Estimates for ideal, clean interfaces

According to ML-estimated r2SCAN+rVV10, the cubic MgAg (100)/tetragonal zirconia (001) interface (remark: this method failed a lab check: work of separation) has a work of separation W_sep of 1.3 J/m2.
At the ML-estimated r2SCAN+rVV10 level, Pnma LaCrO3(100) on Fm-3m Xe(110) shows a work of separation W_sep of 0.3 J/m2.
At the ML-estimated r2SCAN+rVV10 level, Sc(0001) on TiN(001) (rock salt structure) (remark: this method has passed no lab check, and failed one on pairs that react) shows a work of separation W_sep of 2.6 J/m2.
At the ML-estimated r2SCAN+rVV10 level, the hexagonal PtSn (10-10)/rhombohedral cadmium chloride (0001) interface (remark: this method failed a lab check: work of separation) shows a work of separation W_sep of 0.3 J/m2.
At the ML-estimated r2SCAN+rVV10 level, the interface between lithium (110) and molybdenum monocarbide (10−11) (remark: this method has passed no lab check, and failed one on pairs that react) shows a work of separation W_sep of 2.1 J/m2.
At the ML-estimated r2SCAN+rVV10 level, the hexagonal manganese arsenide (10-10)/orthorhombic molybdenum trioxide (100) interface (remark: this method failed a lab check: work of separation) shows a work of separation W_sep of 1.1 J/m2.
According to ML-estimated r2SCAN+rVV10, the bcc niobium (110)/tetragonal BST50 (110) [perovskite (100)] interface (remark: this method failed a lab check: work of separation) has a work of separation W_sep of 3 J/m2.
According to ML-estimated r2SCAN+rVV10, the cubic FeNi3 (100)/hexagonal tungsten carbide (10-10) interface has a work of separation W_sep of 5.1 J/m2.
At the ML-estimated r2SCAN+rVV10 level, Pnma LaScO3(100) on P21/c SrBiO3(010) shows a work of separation W_sep of 2.3 J/m2.
According to ML-estimated r2SCAN+rVV10, the tetragonal Nb4N5 (100)/tetragonal tantalum arsenide (101) interface has a work of separation W_sep of 2 J/m2.
According to ML-estimated r2SCAN+rVV10, the orthorhombic Ca3GeO (110)/cubic rubidium hexachloroplatinate (111) interface has a work of separation W_sep of 1.6 J/m2.
At the ML-estimated r2SCAN+rVV10 level, Pm-3m HfIr3(111) on Pm-3m Ni3Si(111) shows a work of separation W_sep of 4.7 J/m2.